Output of a DFT surrogate for real and hypothetical materials.

[ML-hybrid DFT (HSE06)] Al2C2Ca (P-3m1), Li atom occupying a Ca lattice site (Li_{Ca}) (remark: further charges may be stable): transition level ε(0/-1) measured down from the CBM = 1.82 eV
[ML-hybrid DFT (HSE06)] CdCu2S2Se2Sn (Fmm2), Li atom occupying a Cd lattice site (Li_{Cd}) (remark: further charges may be stable): transition level ε(0/-1) measured down from the CBM = 0.82 eV
[ML-hybrid DFT (HSE06)] Na2NiH6 (Fm-3m), interstitial H (remark: further charges may be stable): transition level ε(0/-1) measured down from the CBM = 0.79 eV
[ML-hybrid DFT (HSE06)] AlCu2InS4 (I-4), Al vacancy (V_{Al}) (remark: further charges may be stable): transition level ε(0/-1) measured down from the CBM = 1.41 eV
[ML-r2SCAN with HSE06 band edges] As7Cu4Ge4P2Si (C2/m), N atom occupying an As lattice site (N_{As}) (remark: further charges may be stable): transition level ε(0/-1) measured down from the CBM = 0.17 eV
[ML-r2SCAN+rVV10 with HSE06 band edges] InSe3Si (P-31m), N atom occupying a Se lattice site (N_{Se}) (remark: further charges may be stable): transition level ε(0/-1) measured down from the CBM = 1.01 eV
[ML-r2SCAN with HSE06 band edges] LaN3Sc2 (P-3m1), Mg atom occupying a Sc lattice site (Mg_{Sc}) (remark: further charges may be stable): transition level ε(0/-1) measured down from the CBM = 0.83 eV
[ML-hybrid DFT (HSE06)] Ba3Al2As2P2 (Iba2), interstitial As (remark: further charges may be stable): transition level ε(0/-1) measured down from the CBM = 0.74 eV
[ML-hybrid DFT (HSE06)] Mg2O2SSeSr2 (P3m1), S vacancy (V_{S}) (remark: further charges may be stable): transition level ε(0/-1) measured down from the CBM = 0.01 eV
[ML-r2SCAN with HSE06 band edges] Li3NbS4 (P-43m), Nb on Li's site (remark: further charges may be stable): transition level ε(0/-1) measured down from the CBM = 0.30 eV
[ML-r2SCAN with HSE06 band edges] NaSb (P2_12_12_1), Sn atom occupying a Sb lattice site (Sn_{Sb}) (remark: further charges may be stable): transition level ε(0/-1) measured down from the CBM = 0.63 eV
[ML-r2SCAN with HSE06 band edges] Mg2Ge2AsP3 (C2), As vacancy (remark: further charges may be stable): transition level ε(0/-1) measured down from the CBM = 1.12 eV
[ML-hybrid DFT (HSE06)] AgBi2ISe3 (P2_1/m), Se-on-I antisite defect (Se_{I}) (remark: further charges may be stable): transition level ε(0/-1) measured down from the CBM = 1.13 eV
[ML-r2SCAN with HSE06 band edges] F6HgMgZn (P-31c), F self-interstitial (F_{i}) (remark: further charges may be stable): transition level ε(0/-1) measured down from the CBM = 2.90 eV
[ML-hybrid DFT (HSE06)] Al₂Cu₂SeS₃ (#5), substitutional Nd impurity at the Cu site (remark: further charges may be stable; 4f levels left out): transition level ε(0/-1) measured down from the CBM = 0.24 eV
[ML-DD-RSH-CAM] double perovskite CaMoO6Sr2, Al atom occupying a Sr lattice site (Al_{Sr}) (remark: further charges may be stable): transition level ε(0/-1) measured down from the CBM = 0.43 eV